Estimates for ideal, clean interfaces

crystal & functional & remark & work of separation per unit area [J/m2] \\
\hline
monoclinic Lu2WO6(101) deposited on ferroelectric orthorhombic HfO2(110) & ML-predicted r2SCAN+rVV10 & - & 2.5 \\
Cmc21 MoP2(111) on Fm-3m NiSi2(111) & ML-predicted r2SCAN+rVV10 & - & 1.9 \\
PbFCl-type LaSF(101) deposited on orthorhombic Sr3P4(110) & ML-predicted r2SCAN+rVV10 & - & 1 \\
I4/mcm Co2B(110) on F-43m InP(110) & ML-predicted r2SCAN+rVV10 & this method failed a lab check: work of separation & 3.1 \\